ML-r²SCAN with hybrid band edges gives an a-Zr0.9Nb0.1O2.05/GaN gate stack (remark: a learned potential made the glass; this method failed a lab check) a CBO (barrier for electrons) of 1.13 eV.

ML-DFT (r2SCAN) gives N/O site exchange in triclinic Eu11O15N (P1) (charge: 0) a ΔE for site exchange of a nearby atom pair of 1.08 eV.